Surrogate-model predictions for possibly hypothetical materials (not first-principles results)

monolayer InSe on Fe(110)
functional: ML-r2SCAN+rVV10
unrelaxed work of adhesion: 2.31 J m⁻²

GaMgSiSe<sub>3</sub> (P1)
functional: ML-rev-vdW-DF2
estimated band gap: 1.41 eV

Ta<sub>3</sub>La/amorphous Al<sub>2</sub>O<sub>3</sub> interface
functional: ML-DFT-r2SCAN
remark: a learned potential made the glass; this method failed a lab check
gate electrode EWF: 3.41 eV

single-layer α-In<sub>2</sub>Se<sub>3</sub> (tetrahedral In down) on a Cu(110) electrode
functional: ML-r2SCAN+rVV10 with HSE06 band edges
remark: this method failed a lab check
Schottky barrier height for electrons: 0.17 eV